Estimates, from a fitted model

# ML-estimated highest Raman-active frequency [cm⁻¹]; ML-estimated formation enthalpy [eV/atom]
AgEuSb2 [P4/nmm, #129] | 150, -0.68
Bi2O15S4 | 1300, -1.41
Au3C6Hf6N17 | 2000, -0.63
H29Re3Sr4 | 2100, -0.26
C6HoLa3SiZn | 1100, -0.44
FeI0.3Cl0.7O | 670, -1.31
Na0.4Li0.6CrSi2O6 | 1100, -2.83
NbBr2O | 640, -1.75
Ba3CdH9Ir2 [C2/c, #15] | 1600, -0.57
F4NaSV | 730, -2.59
Bi4GeS3Sb6Te13 | 210, -0.20
Cs4MgSbAs | 310, -0.60
B12O20Si | 1600, -2.73
CoLa2O6Zn [R-3, #148] | 660, -2.64
Cd2O | 340, -0.73
Be4Nb2O9 | 1000, -2.99
BrSb | 180, -0.40
AgCs2Sb | 180, -0.45
B4CeCr3O12 | 1300, -2.76
BiCoGd | 200, -0.56
Pd3Si16Ta4 | 430, -0.39
Sm2Na3F9 | 450, -3.83
Eu2LaTe6V | 200, -1.33
CePSi | 410, -1.11
B4Cr3LaO12 | 1300, -2.75
Mg2O10S2Te | 1200, -1.96
Ga2NiSe4 | 310, -0.66
Ni3P2S8 | 640, -0.42
AlGe3Se2 | 380, -0.50
AgCs3IN | 440, -0.66
Al3Fe4O12Y | 770, -2.63
W0.96Mo0.04P2 | 530, -0.42